# Predictions of a model fitted to DFT for known or invented materials (not simulated directly)

When a neutral Sr vacancy in Ag3 In3 Sr1 (No. 59) (strontium-rich environment) is calculated with ML-DFT (r2SCAN), the formation energy is 2.78 eV.
We ran ML-DFT (r2SCAN) on a neutral Si vacancy in Be1 O3 Si1 (No. 14) (silicon-rich environment) and found that its formation energy is 14.06 eV.
We ran ML-DFT (r2SCAN) on a neutral Nb vacancy in Cs3K3NaNb3Ag2S12 (P-1) (Nb-rich) and found that its formation energy is 5.38 eV.
When a neutral F vacancy in F6 Li1 Na1 Rb1 Tl1 (No. 15) (fluorine-rich environment) is calculated with ML-DFT (r2SCAN), the formation energy is 3.32 eV.
When a neutral F vacancy in F5 K1 Te1 (No. 57) (fluorine-rich environment) is calculated with ML-DFT (r2SCAN), the formation energy is 4.19 eV.
When a neutral S vacancy in Ag1 As1 In2 S2 (No. 119) (sulfur-rich environment) is calculated with ML-DFT (r2SCAN), the formation energy is 2.26 eV.
When a neutral O vacancy in Ge1 Mg4 Nb7 O16 (No. 2) (oxygen-rich environment) is calculated with ML-DFT (r2SCAN), the formation energy is 5.17 eV.
We ran ML-DFT (r2SCAN) on a neutral Al vacancy in Al3 Ti1 (No. 194) (aluminum-rich environment) and found that its formation energy is 1.46 eV.
When a neutral Sr vacancy in Ge3 O12 Sr4 Zr1 (No. 4) (strontium-rich environment) is calculated with ML-DFT (r2SCAN), the formation energy is 10.30 eV.
When a neutral Sn vacancy in Sc2 Se11 Sn9 (No. 59) (tin-rich environment) is calculated with ML-DFT (r2SCAN), the formation energy is 0.12 eV.
We ran ML-DFT (r2SCAN) on a neutral N vacancy in Hf5 Mg3 N8 (No. 166) (nitrogen-rich environment) and found that its formation energy is 4.32 eV.
When a neutral S vacancy in Cu1 Lu1 Ra1 S3 (No. 63) (sulfur-rich environment) is calculated with ML-DFT (r2SCAN), the formation energy is 4.08 eV.